Machine-learning estimates, not calculations

The Be_In–N_O complex in bixbyite indium sesquioxide was studied in ML-estimated DFT-HSE06, where its binding energy of the complex for neutral pair from neutral constituents (positive = bound) equals 1.45 eV.
Ga on Si's site next to Pd on Si's site in 4H-SiC (space group P63mc) was studied in ML-DFT-HSE06, where its binding energy of the complex for (Ga_Si–Pd_Si)²⁻ from Ga_Si⁻ + Pd_Si⁻ (positive = bound) equals -0.41 eV.
The N_O–F_i complex in hafnon (hafnium orthosilicate) was studied in ML-DFT-HSE06, where its binding energy of the complex for neutral pair from neutral constituents (positive = bound) equals 1.92 eV.
Within surrogate DFT-HSE06, Mg on Zn's site next to Ta on Zn's site in wurtzite ZnO (space group P63mc) is found to have a binding energy of the complex for (Mg_Zn–Ta_Zn)²⁺ from Mg_Zn⁰ + Ta_Zn²⁺ (positive = bound) of 0.03 eV.
The Li_Ga–V_Ga complex in wurtzite gallium(III) nitride was studied in surrogate DFT-HSE06 (remark: shallow levels aren't counted), where its (0/−) acceptor level above the valence band equals 1.27 eV.
The Sn_C–Be_i complex in cubic diamond (carbon) was studied in ML-estimated DFT-HSE06, where its binding energy of the complex for (Sn_C–Be_i)⁰ from Sn_C⁰ + Be_i⁰ (positive = bound) equals 0.38 eV.
Within ML-predicted DFT-HSE06, the Be_i–F_i complex in ferroelectric orthorhombic hafnium dioxide (remark: shallow levels aren't counted) is found to have a (2+/+) double donor level above the valence band of 0.71 eV.
O migration by the interstitial mechanism in MoS2 (space group P63/mmc) (bulk 2H, charge -2) was studied in estimated DFT-r2SCAN, where its migration barrier equals 1.61 eV.